formula; symmetry; system; method; remark; result
Sc7Se10; Cc; (130) surface; an ML model of the study of adsorption in HSE06 (starting from r²SCAN's structures); -; HSE06 adsorption energy of H 0.11 eV
NbO2 bilayer; -; -; ML-r²SCAN+rVV10; this method failed a lab check; work of adhesion (Wad) 0.411 J/m^2
Mg6GeO8; Fm-3m; absolute temperature 300 K; ML-r²SCAN; -; lattice contribution to thermal conductivity in the isotopically pure limit 15.8 W/m-K
Rb2Ir2PdGe3 (rubidium iridium palladium germanide); P-42m; -; ML-r²SCAN; -; estimated electronic band gap 0.00 eV